Surrogate-model predictions

At the ML-predicted r2SCAN+rVV10 level, a film of PdHg(101) (P4/mmm) on Ta3Al2C(100) (P4132) shows a work of separation W_sep of 3 J/m^2.